| Formula | Symmetry | Case | Functional | E_form [eV] |
|---|---|---|---|---|
| V2NbMg2YNa4O13 | P2_1/c, No. 14 | neutral vacancy on the O sublattice (v_O), in the oxygen-rich limit | ML-DFT-LDA | 5.27 |
| NaMn2As | P2_1/c, No. 14 | neutral vacancy on the Na sublattice (V_Na), in the sodium-rich limit | ML-r2SCAN meta-GGA | 0.90 |
| Ga2CdSe2S2 | C2, No. 5 | neutral vacancy on the Cd sublattice (V_Cd), in the cadmium-rich limit | ML-r2SCAN+rVV10 | 3.62 |
| Na2SnTe4 | P21/c | neutral Sn vacancy, Sn-rich | ML-r2SCAN meta-GGA | 1.56 |
| Al2BeGeN4 | Pc, No. 7 | neutral vacancy on the N sublattice (V_N), in the nitrogen-rich limit | ML-r2SCAN+D4 | 4.73 |
| TiSeS | P-3m1, No. 164 | neutral vacancy on the S sublattice (V_S), in the sulfur-rich limit | ML-r2SCAN+rVV10 | 2.43 |
| TaRbTeO6 | P312, No. 149 | neutral vacancy on the O sublattice (V_O), in the oxygen-rich limit | ML-r2SCAN meta-GGA | 2.31 |
| MnBaGe3O9 | P-6c2, No. 188 | neutral vacancy on the Ge sublattice (V_Ge), in the germanium-rich limit | ML-r2SCAN meta-GGA | 8.74 |
| SnNiMg | P4/nmm, No. 129 | neutral vacancy on the Ni sublattice (V_Ni), in the nickel-rich limit | ML-r2SCAN meta-GGA | 0.52 |
| Zn6HfSc | Amm2, No. 38 | neutral vacancy on the Hf sublattice (V_Hf), in the hafnium-rich limit | ML-r2SCAN meta-GGA | 2.34 |
| Ir3Ca5 | P4/ncc, No. 130 | neutral vacancy on the Ir sublattice (V_Ir), in the iridium-rich limit | ML-r2SCAN meta-GGA | 0.85 |
| Ba7Sn17 | P-43m | neutral Sn vacancy, Sn-rich | ML-r2SCAN meta-GGA | 0.46 |
| BeSiO3 | C2/c, No. 15 | neutral vacancy on the Be sublattice (V_Be), in the beryllium-rich limit | ML-r2SCAN meta-GGA | 9.68 |
| Al2HgF6 | Fd-3m, No. 227 | neutral vacancy on the Al sublattice (V_Al), in the aluminum-rich limit | ML-r2SCAN+rVV10 | 11.65 |
| SiO2 | P42/nmc | neutral Si vacancy, Si-rich | ML-r2SCAN meta-GGA | 15.18 |
| Fe3Sb7O14Br2 | R3 | neutral O vacancy, O-rich | ML-r2SCAN meta-GGA | 3.19 |